# ML estimates for known or invented materials (not first-principles results)

Formula; Functional; Remark; Work of separation W_sep [J/m^2]
Sr(OH)2 bilayer; ML-r2SCAN+rVV10; this method failed a lab check; 0.477
CuFeP2Se6 bilayer; ML-r2SCAN+rVV10; this method failed a lab check; 0.281
ZnCl2O4 bilayer; ML-r2SCAN+rVV10; this method failed a lab check; 0.359
Nb3PtSe8 bilayer; ML-r2SCAN+rVV10; this method failed a lab check; 0.359